Surrogate-model predictions

formula, symmetry, system, functional, result
bixbyite In₂O₃, -, bromine–magnesium complex (Br_O–Mg_In), ML-hybrid DFT (HSE06), binding energy (positive if they attract) (Br_O(+1) + Mg_In(-1) → Br_O–Mg_In(0)) 0.88 eV
monoclinic HfO2, P21/c, Ni on Hf's site next to O on Hf's site, ML-predicted hybrid DFT (HSE06), binding energy (positive if they attract) (Ni_Hf(-1) + O_Hf(0) → Ni_Hf–O_Hf(-1)) 0.78 eV